Machine-learning estimates, not calculations

θ-Al2O3, Al_i defect and Ta on the Al sublattice on neighbouring sites by surrogate HSE06 (remark: shallow levels aren't counted) -> 0/-1 level, VBM-referenced 5.98 eV
monoclinic ZrO2, extra, interstitial Cu atom beside Mg replacing a Zr atom by ML-predicted HSE06 (remark: shallow levels aren't counted) -> +1/0 charge-state transition energy above the VBM 0.99 eV
α-quartz SiO2 [P3221], Nb occupying one Si site with substitutional Ga on the Si site as its nearest neighbour by ML-predicted HSE06 (remark: shallow levels aren't counted) -> energy of the +1/0 transition above the valence band top 0.59 eV
monoclinic HfO2, Sr atom occupying a Hf site beside a P atom occupying an O site by ML-estimated HSE06 (remark: shallow levels aren't counted) -> transition level above valence band (+1/-1) 2.89 eV
B4 ZnO, nearest-neighbour configuration of interstitial Zn and Zr on the Zn sublattice by ML-estimated HSE06 (remark: shallow levels aren't counted) -> E(+4/+2) − E_VBM 1.97 eV
tetragonal SrTiO3, complex of substitutional Cu on the Ti sublattice and Mg on the Ti site by ML-predicted HSE06 (remark: shallow levels aren't counted) -> -4/-5 charge-state transition energy above the VBM 2.05 eV
β-Ga2O3, nearest-neighbour configuration of C at an interstitial site and C at a site normally held by O by ML-HSE06 (remark: shallow levels aren't counted) -> ε(+1/0) referenced to the valence band edge 2.55 eV
cubic diamond (C), O_i defect directly beside one P atom in place of a host C atom by estimated HSE06 (remark: shallow levels aren't counted) -> location of ε(+1/-1) above the valence band edge 2.57 eV